Properties predicted by machine learning for real and hypothetical materials:

formula; functional; density [g/cm³]
amorphous Si27Sb8Ge4S61; an ML model of a learned potential; 2.08
GeSiSe glass (atomic ratio Ge:Si:Se = 21:10:69); an ML model of a learned potential; 3.60
amorphous Al43Mg20Ta20As17 oxide; an ML model of a learned potential; 4.39
GeSbTeS glass (atomic ratio Ge:Sb:Te:S = 12:6:40:42); an ML model of a learned potential; 4.26